{"formula": "ZnBaO₂", "sg": "R-3m", "xc": "ML-DFT (r2SCAN)", "phonon free energy at 50 K [meV/atom]": 46.1}